Estimates, from a fitted model

Slide 4: RbPPbSe4 at a glance
ML-estimated band-gap energy: 1.94 electronvolts